The numbers that follow are not calculations or measurements: all are machine-learned estimates of what the specified method would give. Some random noise has been added.

With ML-estimated HSE06, the binding energy (neutral pair relative to its separate neutral parts, positive if bound) for rutile GeO2 with a vacant O site sitting right next to substitutional Be on the Ge site is 3.74 eV.
Going by ML-estimated HSE06, the pair binding energy for a single Bi atom replacing Se as a nearest neighbour of a single Na adatom in monolayer WSe2 (remark: all defects neutral) should be 1.6 eV.
Property: complex binding energy (sum of the two neutral formation energies minus that of the neutral pair); system: the 1NN complex of interstitial N with an interstitial vanadium atom in InGaAs2; ML-estimated HSE06 value: about 3.4 eV.
The ML-estimated HSE06 result for the neutral complex binding energy of the first-neighbour pair formed by an empty S lattice site and the Co-on-Zn substitution in ZnS is 1.5 eV.
The ML-estimated HSE06 functional places the pair stabilization energy (energy saved by combining two neutral defects into a neutral complex) for the 1NN complex of one Ta atom in place of a host In atom with an interstitial Zn atom in In0.5Ga0.5As, with In and Ga in alternate (001) planes (the real alloy is mostly random) at 0.6 eV.
